# ML estimates (not calculations)

Ag3Zn4Al4 in P-1 was studied in ML-DFT (r2SCAN), where its unscreened Drude ħω_p equals 7.70 eV. Within ML-DFT (r2SCAN), Zr2Re2Si2C in I4/mmm is found to have a largest spin magnetic moment in an atom-centered sphere of 0.20 μB. Within ML-r2SCAN+rVV10, Pt(001) on KCl(001) (rock salt structure) (remark: this method failed a lab check) is found to have an adhesion energy W_ad (capped at twice the metal's surface energy) of 0.56 J/m2. Fe2AuAg in F-43m was studied in ML-DFT (r2SCAN), where its reflection dip wavelength λ_dip equals 456 nm. Sr3WO6 in R-3 was studied in ML-r2SCAN+U, where its B/G equals 2.68. Within ML-r2SCAN shifted to the HSE06 gap, CaBi2O6 in P-31m is found to have a refractive index n (λ → ∞) of 2.05. ordered Ba2.25Ca0.75Mg1.5Zn0.5In3 in Cmcm was studied in ML-DFT (r2SCAN), where its crystal binding energy relative to isolated atoms equals 2.51 eV atom⁻¹. TlHSeO3 in P-1 was studied in ML-r2SCAN shifted to the HSE06 gap, where its predicted absorption threshold measured from the band-gap energy equals 0.153 eV. Th on Te's site in BaThTeO6 in Pnma (in the growth that favours it most) was studied in ML-r2SCAN with HSE06 band edges (remark: further charges may be stable), where its E_form at the VBM (q = +1) equals 3.00 eV. Within ML-DFT (r2SCAN), La3MgAgGe6Pd4 in Pm is found to have an electrical resistivity times electron MFP of 19.1 ×10⁻¹⁶ Ω m². Within ML-r2SCAN+rVV10 with HSE06 band edges, a Ca4As2O(001)/trigonal SiO2(10-11) stack, fit 2 is found to have a CBO (film relative to the substrate) of -1.15 eV. Po(PO3)2 in P21/c was studied in ML-r2SCAN+U, where its average phonon wavenumber equals 492 cm-1.